Estimates for ideal, clean interfaces

P63/mmc Re(10-11) on P63/mmc Cr2AlC(10-10) was studied in ML-predicted r2SCAN+rVV10, where its separation work equals 3.34 J/m^2. Within ML-predicted r2SCAN+rVV10, the anatase-type TiO$_2$(101)–Pt$_3$Sn(111) interface (remark: this method failed a lab check: a work of adhesion's change between two substrates) is found to have an ideal work of separation (W$_{sep}$) of 0.74 J/m^2. Within ML-predicted r2SCAN+rVV10, the trigonal Co$_2$AlSi$_2$(11-20)/cubic Cu(111) interface is found to have a separation work of 3.26 J/m^2. Within ML-predicted r2SCAN+rVV10, the trigonal CaZn$_2$P$_2$(0001)/rhombohedral MoS$_2$(0001) interface is found to have a separation work of 0.35 J/m^2.